Source of all values: a machine-learned model estimating the named method's output, not calculations or measurements. Some random noise has been added.

Here the relaxed interfacial work of separation for an interface holding zirconium at 5.2 atoms per nm² between Ru (0001) and rutile-structured TiO2 (110) (remark: this method failed a lab check: a work of adhesion's change between two substrates) is given by ML-predicted r2SCAN+rVV10 as 3.2 J/m^2.
As for the Bi (0001)/Al-terminated V2AlC (0001) interface with an amount of fluorine equivalent to 2.29 ML (remark: not checked against measurements), the separation energy per unit area (after relaxation, impurity kept on the side that minimizes the energy) with ML-predicted r²SCAN comes out at 0.1 J/m^2.
For reference, the ML-predicted r²SCAN relaxed work of separation (impurity left on the energetically preferred surface) for Ir (001) on NaF (001) with 4.3e14 atoms/cm² of titanium trapped beneath the film (remark: not checked against measurements) is about 1.05 J/m^2.
Applied to the Zn (0001)-on-SrMoO4 (001) interface carrying 11.5 atoms/nm² of oxygen (remark: not checked against measurements), ML-predicted r²SCAN gives the work of separation after relaxation as about 0.0 J/m^2.
Checked the ML-predicted r²SCAN work of separation after relaxation for Re (0001)/Pb-terminated PbTiO3 (100) with sulfur at 0.40 monolayer coverage between film and substrate (remark: not checked against measurements) and got 0.0 J/m^2.
ML-predicted r²SCAN predicts the work of adhesion (energy per area to part the interface into relaxed surfaces, leaving the impurity where the energy is lower) for MgO (110) coated with Ta (110), with 9.2 atoms of boron per square nanometre at the boundary (remark: not checked against measurements) to be 2.42 J/m^2.
The entry for V-terminated VB2 (0001) coated with Bi (0001), with boron at an areal density of 10.5 nm^-2 at the boundary (remark: not checked against measurements) records the ML-predicted r²SCAN relaxed interfacial work of separation as 0.93 J/m^2.
With exchange and correlation described by ML-predicted r²SCAN, the impurity-modified work of separation for Pd (001) bonded to ZnO (10-10) with 1.3e15 atoms/cm² of manganese in between (remark: not checked against measurements) is 2.15 J/m^2.
